Task: estimate the ML-DD-RSH-CAM result for H on S's site in Cu2CdSiS4 (Pnma) (remark: further charges may be stable).
Answer: charge-state transition level (-/0) referenced to the VBM 1.99 eV

Q: What does ML-r²SCAN give for the OsOPt(112) surface (P4/nmm)?
A: The workfunction is 5.39 eV.